Estimates, from a fitted model

Each compound, then its ML-estimated energy of formation [eV/at.]
InIO: -1.3
Si2Pt3: -0.65
Al2Fe3CuSnPd3: -0.39
Ba2Sn: -0.68
Ge<sub>3</sub>W: 0.00
Rb<sub>2</sub>PdCl<sub>4</sub>: -1.6
In3Au2 [P-3m1]: -0.24
Os<sub>2</sub>O<sub>5</sub>: -1.0
YZn<sub>3</sub>Br<sub>9</sub>: -1.4
Ta<sub>0.8</sub>Mo<sub>0.2</sub>B<sub>2</sub>: -0.61
PrAuO<sub>3</sub>: -2.0
ScAlCl<sub>6</sub>: -2.1
NdBiC<sub>3</sub>O<sub>6</sub>: -1.7
TiGeMo<sub>2</sub>: -0.43
Br2O5: 0.03
Y5Cu2: -0.17